Estimates from a network trained on simulations for possibly hypothetical materials:

Q: What does ML-r2SCAN give for orthorhombic LaRu₂RhB₂ in Cmmm, #65?
A: The plasma frequency is 4.3 eV.

Q: What does ML-r2SCAN give for orthorhombic Mg₂Sc₁₀MnInPd₃ in C222, #21?
A: The plasma frequency is 1.8 eV.

Task: estimate the ML-r2SCAN result for tetragonal CaAg₈Zn₄ in I4/mmm, #139.
Answer: plasma frequency 6.3 eV

Q: What does ML-r2SCAN give for orthorhombic LiMnPt₆ in Pnma, #62?
A: The plasma frequency is 3.9 eV.

Task: estimate the ML-r2SCAN result for monoclinic La₃Ir₂Zn₄ in C2/m, #12.
Answer: plasma frequency 3.4 eV

Q: What does ML-r²SCAN+rVV10 give for Y3InSe in Pnma?
A: The plasma frequency is 1.9 eV.

Task: estimate the ML-r2SCAN result for monoclinic ScAu₂Rh₂ in P2₁/m, #11.
Answer: plasma frequency 3.5 eV

Task: estimate the ML-r²SCAN+rVV10 result for tetragonal Sn₉Te₁₀ in P4/mmm, #123.
Answer: plasma frequency 2.7 eV

Task: estimate the ML-r2SCAN result for Au7Zn2Rh2 in Imm2.
Answer: plasma frequency 4.7 eV

Q: What does ML-r2SCAN give for tetragonal CaNi₂Al in P4/mmm, #123?
A: The plasma frequency is 5.2 eV.

Q: What does ML-r2SCAN give for rhombohedral ZrAu₄Al₃ in R3̄m, #166?
A: The plasma frequency is 4.9 eV.

Q: What does ML-r2SCAN give for hexagonal GdMgSn in P6̄2m, #189?
A: The plasma frequency is 1.6 eV.

Q: What does ML-r2SCAN give for cubic Pd₂PuIn in Fm3̄m, #225?
A: The plasma frequency is 3.8 eV.

Q: What does ML-r2SCAN give for monoclinic Ho₈Rh₅C₁₂ in C2/m, #12?
A: The plasma frequency is 2.1 eV.

Q: What does ML-r2SCAN give for orthorhombic BaYPtMg₃ in Fmmm, #69?
A: The plasma frequency is 3.0 eV.

Task: estimate the ML-r2SCAN result for Pd3CuAl in Cmcm.
Answer: plasma frequency 5.8 eV